Properties predicted by machine learning (not first-principles results):

We ran ML-r²SCAN on KZn₂(HVO₄)(VO₄) (P1̄, No. 2) and found that its hole effective mass is 8.6 m_0.
We ran ML-r²SCAN on Th₂CrNiI₄O₂₀ (P2₁, No. 4) and found that its hole effective mass is 23.2 m_0.
When S₂₈H₁₄F₁₀N₄ (P1̄, No. 2) is calculated with ML-r2SCAN+rVV10, the hole effective mass is 6.9 m_0.
We ran ML-r2SCAN+rVV10 on Cu₂CoScO₅ (Cc, No. 9) and found that its hole effective mass is 3.9 m_0.
When Ca2TiSO6 (P-1) is calculated with ML-r2SCAN+U, the hole effective mass is 3.19 m_0.
We ran ML-r2SCAN+rVV10 on BaRa₂Na₃AsP₂ (P6̄2m, No. 189) and found that its hole effective mass is 0.57 m_0.
We ran ML-r2SCAN+rVV10 on Cs₅Na₂Ag₃I₄Br₆ (Cm, No. 8) and found that its hole effective mass is 1.88 m_0.
When C10H2I2O2S2 (P21/c) is calculated with ML-r2SCAN+rVV10, the hole effective mass is 3.3 m_0.
We ran ML-r²SCAN on Te6S3O20 (P1) and found that its hole effective mass is 4.4 m_0.
We ran ML-r2SCAN+rVV10, without spin-orbit coupling, averaged at 300 K, over all directions on Ba2Pr4SmSc4IO15 (P1) and found that its average hole effective mass is 2.52 m_0.
When LiIn(SeO₃)₂ (Pnma, No. 62) is calculated with ML-r²SCAN, the hole effective mass is 3.03 m_0.
When BeGaBO₄ (I2₁2₁2₁, No. 24) is calculated with ML-r²SCAN, the hole effective mass is 2.75 m_0.
We ran ML-r2SCAN+U on V₃CrGa₃Sn₃O₁₈ (C2/c, No. 15) and found that its hole effective mass is 10.6 m_0.
We ran ML-r2SCAN+rVV10 on ZnReBi₂TeS₅ (C2/m, No. 12) and found that its hole effective mass is 0.83 m_0.
We ran ML-r2SCAN+rVV10 on CsNaThBr₆ (Cmm2, No. 35) and found that its hole effective mass is 6.5 m_0.
When TbBi3Se6 (P21/m) is calculated with ML-r2SCAN+rVV10, the hole effective mass is 0.98 m_0.
We ran ML-r2SCAN+rVV10 on Ra₃SbN (P6₃/mmc, No. 194) and found that its hole effective mass is 0.43 m_0.
When SiSO₄ (P1, No. 1) is calculated with ML-r²SCAN, the hole effective mass is 5.6 m_0.
We ran ML-r²SCAN on ZrSi₂N₄ (R3̄m, No. 166) and found that its hole effective mass is 1.25 m_0.
We ran ML-r2SCAN, averaged at 300 K, over all directions on TiPtSn (F4̄3m, No. 216) and found that its average hole effective mass is 1.28 m_0.
We ran ML-r²SCAN on Ca₂ZnMoO₆ (I4/m, No. 87) and found that its hole effective mass is 1.75 m_0.
We ran ML-r²SCAN on Y₂TeSe₂ (P2₁, No. 4) and found that its hole effective mass is 0.57 m_0.
We ran ML-r²SCAN on Fr4U3O8(AsO4)2 (P21/m) and found that its hole effective mass is 11.4 m_0.
We ran ML-r2SCAN+rVV10 on NpO₂I (Cmcm, No. 63) and found that its hole effective mass is 2.27 m_0.